Formula	Symmetry	System	Functional	Remark	Result
In₀.₂₅Ga₀.₇₅As₀.₁₈₇₅Sb₀.₈₁₂₅/InP heterostructure grown on GaAs(001)	-	-	ML-HSE06 + spin-orbit coupling	this method failed a lab check	conduction band offset E_c(second layer) − E_c(first layer) -0.13 eV
Ba₂ZnMoO₆	Fm3̄m	lanthanum-on-barium substitution (LaBa)	ML-r²SCAN with HSE06 band edges	further charges may be stable	(+1/0) defect level above the top of the valence band 3.11 eV
Hf (0001)–h-BN monolayer interface	-	-	ML-r²SCAN+rVV10 with HSE06 band edges	this method failed a lab check	n-type barrier height 2.02 eV
Nd2Dy2Te3Se3	Fddd	-	ML-r²SCAN+rVV10	-	hole effective mass 0.48 mₑ